Output of a DFT surrogate for materials that may not exist (not first-principles results).

MgS/Al₀.₁₂₅Ga₀.₈₇₅As, (001) orientation, at the in-plane lattice constant of GaP / ML-HSE06 + spin-orbit coupling (remark: this method failed a lab check) / VBM of MgS relative to Al₀.₁₂₅Ga₀.₈₇₅As: -2.47 eV
In₀.₇₅Al₀.₂₅As₀.₃₇₅P₀.₆₂₅/GaAs₀.₈₇₅Sb₀.₁₂₅, (001) orientation, at the in-plane lattice constant of InP / ML-HSE06 + spin-orbit coupling (remark: this method failed a lab check) / VBM of In₀.₇₅Al₀.₂₅As₀.₃₇₅P₀.₆₂₅ relative to GaAs₀.₈₇₅Sb₀.₁₂₅: -0.62 eV
Mg₀.₅Hg₀.₅Se/In₀.₂₅Al₀.₂₅Ga₀.₅Sb, (110) orientation, at the in-plane lattice constant of InP / ML-HSE06 + spin-orbit coupling (remark: this method failed a lab check) / VBM of Mg₀.₅Hg₀.₅Se relative to In₀.₂₅Al₀.₂₅Ga₀.₅Sb: -1.62 eV
Zn₀.₅₆₂₅Cd₀.₄₃₇₅Se/In₀.₁₂₅Al₀.₅₆₂₅Ga₀.₃₁₂₅As₀.₃₇₅Sb₀.₆₂₅, (001) orientation, at the in-plane lattice constant of InP / ML-HSE06 + spin-orbit coupling (remark: this method failed a lab check) / VBM of Zn₀.₅₆₂₅Cd₀.₄₃₇₅Se relative to In₀.₁₂₅Al₀.₅₆₂₅Ga₀.₃₁₂₅As₀.₃₇₅Sb₀.₆₂₅: -1.25 eV
AlP/MgS, (001) orientation, at the in-plane lattice constant of GaAs₀.₁₈₇₅P₀.₈₁₂₅ / ML-HSE06 + spin-orbit coupling (remark: this method failed a lab check) / VBM of AlP relative to MgS: 1.64 eV
ZnTe/In₀.₆₂₅Al₀.₃₇₅As₀.₆₈₇₅Sb₀.₃₁₂₅, (110) orientation, at the in-plane lattice constant of GaSb / ML-HSE06 + spin-orbit coupling (remark: this method failed a lab check) / VBM of ZnTe relative to In₀.₆₂₅Al₀.₃₇₅As₀.₆₈₇₅Sb₀.₃₁₂₅: -0.26 eV
ZnS₀.₃₁₂₅Se₀.₆₈₇₅/Al₀.₄₃₇₅Ga₀.₅₆₂₅As₀.₄₃₇₅Sb₀.₅₆₂₅, (110) orientation, at the in-plane lattice constant of GaAs₀.₅₆₂₅Sb₀.₄₃₇₅ / ML-HSE06 + spin-orbit coupling (remark: this method failed a lab check) / VBM of ZnS₀.₃₁₂₅Se₀.₆₈₇₅ relative to Al₀.₄₃₇₅Ga₀.₅₆₂₅As₀.₄₃₇₅Sb₀.₅₆₂₅: -1.28 eV
GaAs0.5625P0.4375/GaAs on InP(001) / ML-HSE06 + spin-orbit coupling (remark: this method failed a lab check) / VBM of GaAs₀.₅₆₂₅P₀.₄₃₇₅ relative to GaAs: -0.08 eV